Estimates, from a fitted model

# ML-estimated Vickers hardness H_V [GPa]; ML-estimated volume per atom [Å³ per atom]; ML-estimated bulk modulus B [GPa]; ML-estimated total thermal conductivity [W/(m K)]
Mn2.15Rh4.95Pd0.05B2, 6.0 12.19 219 12
YMn9FeO11, 6.4 11.66 143 3.0
Tm2Fe2C3, 9 12.91 156 4.4
TbAg9Te6, 0.8 24.9 52 0.28
GdMg4, 1.5 25.3 41.0 15
Ti0.47W0.53C, 29 10.15 335 34
BeCl3F17, 1.0 14.11 9.7 1.3
TaAu3, 2.8 16.83 192 38
LaCu3B, 4.9 15.28 100 29
FeRh2S4, 3.4 17.10 102 4.8
EuS6, 1.5 24.1 20.0 1.6
HfMo, 2.6 18.51 159 33
MgGeN2Yb0.004Dy0.016O0.03, 14 11.87 157 18
SbBr4.85Cl0.15, 0.55 36.6 7.9 0.67
Sr2YbP2, 3.6 27.7 51 1.8
CuBiSe2, 1.3 24.3 49.9 0.76